YMg<sub>7</sub>Zr<sub>8</sub>ZnFe<sub>2</sub> in C2/m by ML-DFT-r2SCAN => enthalpy of formation -0.01 eV/atom
amorphous zirconium scandium tantalum oxide (Zr<sub>0.85</sub>Sc<sub>0.09</sub>Ta<sub>0.06</sub>O<sub>1.985</sub>) by ML-r2SCAN+rVV10 (remark: a learned potential made the glass) => density 5.60 g/cc
BaSr(HPO<sub>4</sub>)<sub>2</sub> in P2<sub>1</sub>/c by ML-DFT-r2SCAN => enthalpy of formation -2.62 eV/atom
Pt(111) on a delafossite-structured CuAlO<sub>2</sub>(01−12) substrate by ML-r2SCAN+rVV10 with HSE06 band edges => n-type Schottky barrier 2.21 eV
amorphous Si35Cu28Sr26Al11 oxide by ML-r2SCAN+rVV10 (remark: a learned potential made the glass) => formation energy per atom -2.77 eV/atom
Mg<sub>2</sub>HgZnSe<sub>4</sub> in I-42m, V<sub>Se</sub> center, in the growth limit that most favours this defect by ML-r2SCAN+rVV10 with HSE06 band edges (remark: further charges may be stable) => formation energy (E<sub>F</sub> = E<sub>g</sub>/2) 2.14 eV
Zr<sub>3</sub>TiO<sub>8</sub> in Pm-3m by ML-DFT-r2SCAN => B<sub>0</sub> 242 GPa
Eu<sub>3</sub>Cu<sub>8</sub>Sn<sub>4</sub> in P6<sub>3</sub>mc by ML-DFT-r2SCAN => free-carrier plasma frequency 1.96 eV
1L HfS<sub>2</sub> supported on Re(10-10) by ML-r2SCAN+rVV10 with HSE06 band edges (remark: this method failed a lab check) => n-type Schottky barrier 0.55 eV
Zn on top of a-SiO<sub>2</sub> by ML-DFT-r2SCAN (remark: a learned potential made the glass; this method failed a lab check) => effective work function (EWF) 4.08 eV
Lu<sub>2</sub>O<sub>2</sub>(SO<sub>4</sub>) in C2/c by ML-DFT-r2SCAN => shear modulus G 56 GPa
amorphous Zn43Ge32In25 oxide by ML-DFT-r2SCAN (remark: a learned potential made the glass) => low-frequency dielectric constant 12.3
Ba<sub>2</sub>Pd<sub>3</sub>CrGa<sub>4</sub> in Cmmm by ML-DFT-r2SCAN => shear modulus G 22.5 GPa
Ca<sub>2</sub>ZrTiO<sub>6</sub> in R3m, Nb<sub>Zr</sub> center by ML-DFT-HSE06 (remark: further charges may be stable) => (+1/0) CTL above the VBM 4.08 eV
LiCa<sub>4</sub>IrF<sub>12</sub> in P2<sub>1</sub>2<sub>1</sub>2, (310) facet by an ML model of the study of adsorption in HSE06 (starting from r2SCAN's structures) => H adsorption energy (HSE06) -0.67 eV
GaAs0.875Sb0.125/Zn0.125Mg0.875Se on Zn0.4375Cd0.5625Se(001) by ML-HSE06+SOC (remark: this method failed a lab check) => electron barrier from GaAs<sub>0.875</sub>Sb<sub>0.125</sub> into Zn<sub>0.125</sub>Mg<sub>0.875</sub>Se 0.70 eV
Cu<sub>3</sub>Au(111) on a rock salt-structured LiF(110) substrate by ML-r2SCAN+rVV10 with HSE06 band edges => n-type Schottky barrier 6.16 eV
KTaN<sub>2</sub> in I4<sub>1</sub>/acd, (110) facet by ML-DFT-r2SCAN => IP 3.34 eV
ScLaO<sub>2</sub>(O<sub>2</sub>) in Cm by ML-DFT-r2SCAN (remark: without LO-TO splitting) => highest phonon wavenumber at q = 0 (without LO–TO splitting) 920 1/cm
BaAlZn<sub>2</sub>Ge<sub>3</sub>Te<sub>2</sub> in Pmmn, V<sub>Al</sub><sup>×</sup> center, Al-rich chemical potentials by ML-DFT-r2SCAN => formation energy E<sub>f</sub> 1.25 eV
amorphous indium zinc zirconium oxide (Zn/(In+Zn+Zr) = 0.35, Zr/(In+Zn+Zr) = 0.03) by ML-r2SCAN+rVV10 (remark: a learned potential made the glass) => density 6.49 g/cc
Li<sub>3</sub>Mg<sub>2</sub>ZnAs<sub>3</sub> in I-4m2, (116) facet by ML-DFT-r2SCAN => surface energy per unit area 0.64 J/m^2
amorphous Mo58Hf42 oxynitride with 14% N by ML-DFT-r2SCAN (remark: a learned potential made the glass) => low-frequency dielectric constant 17.6
amorphous Se23Si9S68 by ML-r2SCAN+D3 (remark: a learned potential made the glass) => estimated gap without tail states 2.26 eV